Machine-learning estimates, not calculations

ML-HSE06 predicts that one B atom in place of a host Hf atom immediately neighbouring one Si atom in place of a host O atom in monoclinic HfO2 (space group P21/c) (remark: shallow levels aren't counted) has a thermodynamic -2/-3 level above the valence band of 3.92 eV.